Output of a DFT surrogate for possibly hypothetical materials (not calculations)

Sr3Dy16Si3O28 (P63mc) / ML-r2SCAN+rVV10 / crystal binding energy relative to isolated atoms: 7.00 eV/atom
YPdSbO6 (#149) / ML-DFT-r2SCAN / frequency of the uppermost LO branch as q → 0: 699 1/cm
ordered CsMg0.5Cd0.5Te4.5S0.5 (#9) / ML-r2SCAN+rVV10 and r2SCAN / m* (hole polaron): 0.96 m_e
NiTh2Te6 (nickel thorium telluride) (#6) / ML-r2SCAN+rVV10 / CIELAB lightness L*: 66.9
Ti5Th intermetallic (#189) / ML-DFT-r2SCAN / localised surface plasmon Q factor (−ε1/ε2) for 633 nm light: 0.15
Y6Th3Sb5Au7 (#194) / ML-r2SCAN+rVV10 / absorptive part ε2 of the complex permittivity for 633 nm light: 15.2
CaMo2Ni2C (P4/mmm) / ML-DFT-r2SCAN / lowest plasmon energy: 14.1 eV
Ca4AsP2 (#122) / ML-r2SCAN+rVV10 / crystal binding energy relative to isolated atoms: 4.01 eV/atom
Al(110) [Fm-3m]/RbLuS2(10-14) [R-3m] stack / ML-r2SCAN+rVV10 with HSE06 band edges (remark: this method failed a lab check) / p-type barrier height: 2.37 eV
VMo2Pd2Rh5W2 (#12) / ML-DFT-r2SCAN / resistivity–mean free path product along the best axis: 8.7 ×10⁻¹⁶ Ω m²
LaSc10MnIn10 intermetallic (#123) / ML-DFT-r2SCAN / bulk modulus: 68 GPa
Na2Cd3Br8 (C2/m) / ML-r2SCAN+rVV10 / elastic constant C66: 7.6 GPa
NbN3O2F16 (#119) / ML-r2SCAN+U+rVV10 and HSE06 / maximum k_t²: 0.59 %
Nb2CrFe3 intermetallic (#194) / ML-DFT-r2SCAN / reflectivity at 633 nm: 62.3 %
YMg2Zn intermetallic (#63) / ML-DFT-r2SCAN / largest principal plasma frequency: 4.50 eV
Sc10Cd2Fe6B6C9 (#65) / ML-DFT-r2SCAN / (ρλ)_max (worst transport axis): 114 ×10⁻¹⁶ Ω m²
Zr3InSi2Ni4 (#8) / ML-DFT-r2SCAN / localised surface plasmon Q factor (−ε1/ε2) for 633 nm light: 0.00
Sr2Pt2Ir intermetallic (#43), neutral Sr vacancy (V_Sr) / ML-DFT-r2SCAN / total magnetic moment change ΔM upon vacancy formation: 0.000 Bohr magnetons
SrBiO(AsO4) (#2) / ML-r2SCAN shifted to the HSE06 gap / α at 589 nm (direct transitions only): 0.0 per μm
CaHo2In3Bi10 intermetallic (#65) / ML-r2SCAN+rVV10 / smallest eigenvalue of the unscreened plasma frequency tensor: 3.39 eV
Ca3MgNb2O9 (calcium magnesium niobium oxide) (#61), (2 1 0) slab, from the bulk band edges / ML-DFT-r2SCAN / electron affinity (EA): 2.94 eV
GdInSe2 (gadolinium indium selenide) (#166) / ML-DFT-r2SCAN / elastic constant C44: 24.7 GPa
Ti4InAsN2 (#1) / ML-DFT-r2SCAN / elastic constant C13: 100 GPa
Sr2MgSi2O7 (#113) / ML-DD-r2SCANH with spin-orbit coupling / DD-r2SCANH minimum direct gap minus fundamental gap: 0.217 eV